Estimates for ideal, clean interfaces

CaPtO3 (001) covered by V (110)
functional: surrogate r2SCAN+rVV10
remark: this method failed a lab check: work of separation
ideal work of separation (W_sep): 4.99 J/m2

RhSi (110) with a V (110) overlayer
functional: surrogate r2SCAN+rVV10
remark: this method has passed no lab check, and failed one on pairs that react
separation work: 4.34 J/m2

BaSnO3 (110) covered by ScNiSb (100)
functional: surrogate r2SCAN+rVV10
ideal work of separation (W_sep): 2.36 J/m2

monoclinic HfZrO4 (001) [ferroelectric hafnia (100)] covered by Ca3VN3 (100)
functional: surrogate r2SCAN+rVV10
ideal work of separation (W_sep): 1.53 J/m2

AuZn (100) covered by HoHg (100)
functional: surrogate r2SCAN+rVV10
ideal work of separation (W_sep): 3.17 J/m2

ZnSiN2 (100) covered by Ir2Si (001)
functional: surrogate r2SCAN+rVV10
remark: this method failed a lab check: work of separation
ideal work of separation (W_sep): 2.29 J/m2

HfSe2 (0001) covered by Bi (0001)
functional: surrogate r2SCAN+rVV10
remark: this method failed a lab check: work of separation
ideal work of separation (W_sep): 0.35 J/m2

Imm2 Cu2GeTe3(101) on Pm-3n Nb3Te(111)
functional: surrogate r2SCAN+rVV10
ideal work of separation (W_sep): 3.09 J/m2

YGa2 (10-11) covered by Ni2Ge (101)
functional: surrogate r2SCAN+rVV10
ideal work of separation (W_sep): 2.64 J/m2

CdTe (100) covered by Yb (111)
functional: surrogate r2SCAN+rVV10
remark: this method failed a lab check: work of separation
ideal work of separation (W_sep): 1.15 J/m2

Li3N (10-10) covered by MgMoN2 (10-12)
functional: surrogate r2SCAN+rVV10
ideal work of separation (W_sep): 0.92 J/m2

WN (0001) covered by NbIr (100)
functional: surrogate r2SCAN+rVV10
ideal work of separation (W_sep): 6.09 J/m2

NaCl (001) with a Pt3Sn (111) overlayer
functional: surrogate r2SCAN+rVV10
remark: this method failed a lab check: a work of adhesion's change between two substrates
separation work: 0.39 J/m2

TiB (101) with a Ga (010) overlayer
functional: surrogate r2SCAN+rVV10
remark: this method has passed no lab check, and failed one on pairs that react
separation work: 2.93 J/m2

V8N (100) covered by Au (100)
functional: surrogate r2SCAN+rVV10
ideal work of separation (W_sep): 4.28 J/m2

GeSb2Te4 (0001) covered by BaNbO3 (111)
functional: surrogate r2SCAN+rVV10
remark: this method failed a lab check: work of separation
ideal work of separation (W_sep): 1.73 J/m2

Cu2SiSe3 (010) covered by As (0001)
functional: surrogate r2SCAN+rVV10
remark: this method failed a lab check: work of separation
ideal work of separation (W_sep): 0.27 J/m2

HfB2 (0001) covered by LaRu2 (111)
functional: surrogate r2SCAN+rVV10
ideal work of separation (W_sep): 4.79 J/m2

Hf3Te2 (001) covered by Al (110)
functional: surrogate r2SCAN+rVV10
ideal work of separation (W_sep): 0.44 J/m2

ZrH2 (112) covered by monoclinic MoO2 (100)
functional: surrogate r2SCAN+rVV10
ideal work of separation (W_sep): 2.53 J/m2

Ag(111) on NaCl(001) (rock salt structure)
functional: surrogate r2SCAN+rVV10
remark: this method failed a lab check: a work of adhesion's change between two substrates
separation work: 0.38 J/m2

MgTe2O5 (110) covered by InP (110)
functional: surrogate r2SCAN+rVV10
ideal work of separation (W_sep): 0.58 J/m2

BaCu2Se2 (001) covered by Zr2Ni (101)
functional: surrogate r2SCAN+rVV10
remark: this method failed a lab check: work of separation
ideal work of separation (W_sep): 3.03 J/m2

Bi12GeO20 (110) covered by ZnCr2O4 (110)
functional: surrogate r2SCAN+rVV10
ideal work of separation (W_sep): 1.14 J/m2